Machine-learning estimates for known or invented materials (not first-principles results):

compound	symmetry	method	refractive index
GaAlF4	Cmmm	ML-r²SCAN and r²SCAN+rVV10	1.617